Na2CaCl4 (Pbam) was studied in ML-r2SCAN+rVV10, where its estimated Eg equals 5.9 eV. Within ML-r2SCAN, Ca2MnGe3 (Pmm2) is found to have an estimated Eg of 0.0 eV. Within ML-r2SCAN, ZrCo3Be2 (P6/mmm) is found to have an estimated Eg of 0.0 eV. Within ML-r2SCAN+rVV10, C9H25NOSnSi2 (P-1) is found to have an estimated Eg of 4.2 eV. Ca3In8CoSb4Ir2 (P4/mmm) was studied in ML-r2SCAN, where its estimated Eg equals 0.0 eV. Within ML-r2SCAN, CuNi3Sn2Pd6 (P1) is found to have an estimated Eg of 0.0 eV. Sr3PdAu3 (C2/c) was studied in ML-r2SCAN, where its estimated Eg equals 0.0 eV. Within ML-r2SCAN, LaSc3Cu8 (P3m1) is found to have an estimated Eg of 0.0 eV. Within ML-r2SCAN, BaMgZn2In2 (P-3m1) is found to have an estimated Eg of 0.0 eV. AgSnTe3 (C2/m) was studied in ML-r2SCAN+rVV10, where its estimated Eg equals 0.0 eV. Within ML-r2SCAN, ordered Cs0.5Na0.5InB2N2 (P31m) is found to have an estimated Eg of 0.0 eV. La2NiGaSn2 (Imm2) was studied in ML-r2SCAN, where its estimated Eg equals 0.0 eV. Within ML-r2SCAN+rVV10, Zn2CrO5 (C2/m) is found to have an estimated Eg of 1.5 eV. Within ML-r2SCANh, Cu15PdTe15 (Pmn2_1) is found to have an estimated Eg of 0.0 eV. Within ML-r2SCAN, ordered Zr0.75Ti0.25Te (Pmn2_1) is found to have an estimated Eg of 0.0 eV. Within ML-r2SCAN, Y3Ir2Pd (P4/mmm) is found to have an estimated Eg of 0.0 eV.